crystal & space group & case & functional & remark & result \\
\hline
amorphous Al69Si27Y4 oxide & - & - & an ML model of a learned potential & - & density ρ 2.82 g cm⁻³ \\
(100)-oriented SrSiP$_2$ surface & P4$_1$2$_1$2 & - & ML-RPBE & - & RPBE-calculated oxygen adsorption energy ΔE_O* -0.63 eV \\
MgCu$_2$ deposited on GaAs(110) & - & - & ML-r2SCAN with HSE06 band edges & this method failed a lab check & n-type Schottky barrier 0.60 eV \\
YAg deposited on AlGaSb$_2$(001) & - & - & ML-r2SCAN meta-GGA & - & interfacial energy σ -0.82 J m⁻² \\
Li2InSb & P-6m2 & (10-10) surface & ML-RPBE & - & RPBE-calculated hydrogen adsorption energy ΔE_H* 0.21 eV \\
Cmc2$_1$ Si$_2$N$_2$O(100)/F$\bar{4}$3m AlAs(110) & - & - & ML-r2SCAN+rVV10 with HSE06 band edges & - & VBM of Si$_2$N$_2$O relative to AlAs -2.05 eV \\
Zr2PbTe & Immm & - & ML-r2SCAN meta-GGA & - & resistivity ρ at 300 K 40.8 μΩ·cm \\
K₂US₃ (001) & C2/m & - & an ML model of the study of adsorption in HSE06+D4 (starting from r2SCAN's structures) & - & ΔE_H* (HSE06+D4) 0.33 eV \\
Cu$_4$MnSi$_2$S$_7$ & C2 & - & ML-r2SCAN and PBEsol+U & - & static relative permittivity 10.0 \\
melt-quenched amorphous As$_{14}$Sb$_{41}$Se$_{45}$ (at.%) & - & - & ML-r2SCAN+rVV10 & a learned potential made the glass & formation energy -0.09 eV/atom \\
PdIr on amorphous SiO2 & - & - & ML-r2SCAN meta-GGA & a learned potential made the glass & unrelaxed work of separation 0.36 J m⁻² \\
CdH$_9$C$_{13}$S$_9$N$_7$ & P$\bar{1}$ & - & ML-r2SCAN+rVV10 & - & estimated E$_g$ 1.72 eV \\
melt-quenched amorphous HfO$_2$–Al$_2$O$_3$–B$_2$O$_3$ (66.7 mol% HfO$_2$, 18.7 mol% Al$_2$O$_3$, 14.7 mol% B$_2$O$_3$) & - & - & ML-r2SCAN meta-GGA & a learned potential made the glass & static relative permittivity ε$_r$ 12.8 \\
ZrTa$_2$AsO$_2$ & R$\bar{3}$m & - & ML-r2SCAN meta-GGA & - & shear modulus 85 GPa \\
Mo$_2$Ir$_5$Pd & Amm2 & - & ML-r2SCAN meta-GGA & - & intraband plasma frequency 4.22 eV \\
(11$\bar{2}$2)-oriented ScW$_3$N$_6$ surface & P6$_3$22 & - & ML-r2SCAN meta-GGA & - & work function 5.28 eV \\
Ti$_5$N$_6$ & Cmc2$_1$ & - & ML-r2SCAN meta-GGA & - & shear modulus 156 GPa \\
InSb–MgSe$_{1-x}$Te$_x$ (x = 0.125) heterointerface, coherently strained to (001)-oriented InP & - & - & ML-HSE06 + SOC & this method failed a lab check & VBM of InSb relative to MgSe$_{0.875}$Te$_{0.125}$ 2.46 eV \\
HfB$_2$ deposited on Ga$_2$AsP(001) & - & - & ML-r2SCAN meta-GGA & - & interfacial energy σ 1.69 J m⁻² \\
P-31m Li2ZrF6(10-10) on Immm Rb2PtS2(011) & - & - & ML-r2SCAN+rVV10 with HSE06 band edges & - & VBM of Li$_2$ZrF$_6$ relative to Rb$_2$PtS$_2$ -6.56 eV \\
Cu$_2$BeGeTe$_4$ & I$\bar{4}$2m & - & ML-HSE06 hybrid DFT & - & estimated E$_g$ 0.19 eV \\
melt-quenched amorphous La$_{0.49}$Sr$_{0.43}$Si$_{0.08}$O$_{0.38}$N$_{0.63}$ & - & - & ML-r2SCAN meta-GGA & a learned potential made the glass & static relative permittivity ε$_r$ 22.2 \\
La$_{0.5}$Bi$_{0.5}$Al$_{0.25}$Sc$_{0.75}$O$_3$–LaGaO$_3$ heterointerface, coherently strained to (001)-oriented AgNbO$_3$ & - & - & an ML model of a dielectric-dependent hybrid + SOC & this method failed a lab check & VBM of La$_{0.5}$Bi$_{0.5}$Al$_{0.25}$Sc$_{0.75}$O$_3$ relative to LaGaO$_3$ 0.90 eV \\
Pt$_3$Sn(111)/single-layer TiS$_3$ junction & - & - & ML-r2SCAN+rVV10 with HSE06 band edges & this method failed a lab check & n-type Schottky barrier 0.21 eV \\